Neural-network predictions for materials that may not exist

Calculations on a crystalline Mo3AlN4 gate electrode on a-SiO2 with ML-r2SCAN (remark: a learned potential made the glass) yield an unrelaxed work of adhesion of 1.10 J/m^2.
With ML-HSE06 + SOC, we obtain for Zn0.4375Mg0.5625S0.6875Te0.3125/Zn0.875Cd0.125S0.1875Se0.8125 on GaAs(001) (remark: this method failed a lab check) a band offset CBM(second layer) − CBM(first layer) of -0.44 eV.